Please note that all values here are machine-learned estimates of the indicated method's results, not actual calculations or measurements. Some random noise has been added.

Entry for a copper substitutional adjacent to cobalt at an interstitial site in diamond-cubic Ge: ML-predicted HSE06 Eb (neutral defects, positive = bound) = about 1.5 eV.
Using ML-predicted r2SCAN, we find that the dopant segregation energy (positive if the dopant prefers the semiconductor interior to every interface site) for antimony on a host lattice site at the interface between YCu2 (relaxed from COD 2310298) and Si(111) (remark: an idealized interface) is about -1.12 eV.
For an overlayer of Rh(001) on PdCoO2(01-12) with oxygen at a dose of 1.0e15 cm^-2 at the buried interface (remark: this method has passed no lab check, and failed one on pairs that react), the relaxed work of adhesion expected from ML-predicted r2SCAN+rVV10 is 1.4 J/m^2.
Here the binding energy for neutral pair from neutral constituents (isolated defects minus complex) for interstitial H next to interstitial Ti in cubic Y2O3 (Ia-3) is given by ML-predicted HSE06 as 2.2 eV.
Method: ML-predicted r2SCAN+rVV10; property: film-substrate work of separation (including relaxation, with the impurity remaining on the surface where it is more stable); structure: the Pd(001)/PtCoO2(11-20) interface with hydrogen at a dose of 2.3e14 cm^-2 (remark: this method has passed no lab check, and failed one on pairs that react); value: 2.42 J/m^2.
For the V_O–As_Ga pair in InGaZnO4 (P2/m, #10, atomically ordered alloy), the binding energy E_b (energy cost of separating the pair) for neutral defects expected from ML-predicted HSE06 is 1.4 eV.
Note that the ML-predicted HSE06 Eb for neutral pair from neutral constituents (positive = bound) for an Al–Zn defect pair (Alᵢ–Znᵢ) in tungstenite (tungsten disulfide) (P6₃/mmc, no. 194) is 0.6 eV.
The ML-predicted HSE06 prediction for the pair binding energy for neutral defects (positive means attraction) of Ni on Ge's site next to interstitial Nb in diamond-cubic Ge (Fd-3m) is about 2.3 eV.
For a system consisting of a F–Li defect pair (F_i–Li_i) in α-SnO (P4/nmm, #129), the ML-predicted HSE06 complex binding energy (neutral pair from neutral constituents, energy released on pairing) is 1.1 eV.
With exchange and correlation described by ML-predicted r2SCAN, the segregation energy for one antimony atom in place of a host Si atom at the junction of PdSi (MnP type) and Si(110) (remark: an idealized interface) is -1.1 eV.
For the 1NN complex of phosphorus substituting for S with tellurium occupying one S site in single-layer WS2, the defect-pair binding energy (all species neutral, positive for attraction) expected from ML-predicted HSE06 is 0.9 eV.
For reference, the ML-predicted r2SCAN+rVV10 interfacial work of separation (both surfaces relaxed, impurity retained by the one that binds it more strongly) for the Re(0001)/MoSi2(001) interface after the addition of zirconium at a dose of 7.0e14 cm^-2 (remark: this method has passed no lab check, and failed one on pairs that react) is 4.0 J/m^2.
When an interface between RhTe2 and Ge(110) containing phosphorus on the Ge sublattice (remark: an idealized interface) is treated with ML-predicted r2SCAN, the interface segregation energy (lowest-energy interface site minus semiconductor bulk site) is -1.15 eV.
Going by ML-predicted r2SCAN, the interface segregation energy (referenced to the dopant inside the semiconductor, negative if the best interface site attracts it) for the CuS2/Si(001) heterointerface hosting an extra fluorine atom between lattice sites (remark: an idealized interface) should be -1.4 eV.
